Estimates, from a fitted model

# ML-estimated Debye temperature Θ_D [kelvin]; ML-estimated Young's modulus [GPa]; ML-estimated volume per atom [Å³]; ML-estimated bulk modulus B [GPa]
ErRu3Sb2, 290 168 18.08 150
BaEu2As2, 210 63 32.7 41
Sr₂CuTe₀.₀₈W₀.₉₂O₆, 360 150 12.37 140
ErRu₄Sb₁₂, 260 129 23.2 100
Lu₂AuPd₂, 210 111 19.46 120
NiBAsO, 340 107 12.31 90
LaFe₁₀Ge₄, 370 155 13.88 120
Ca₃Ta₂MnO₉, 460 188 12.34 150
Nb0.16Zr0.84, 240 88 22.4 90
SrCoNO, 370 120 14.85 90
Pd7B3, 300 148 12.18 200
Pr0.833La0.147Sb0.81Te1.21, 220 78 30.4 59
Re₃Pd₆.₈₆Ga₀.₁₄, 350 271 14.49 240
CaRu₄Sb₁₂, 270 126 23.4 100
Hg₂Os₁.₉₂Ru₀.₀₈O₇, 260 112 12.90 140
SrBeGeO4, 490 137 12.77 100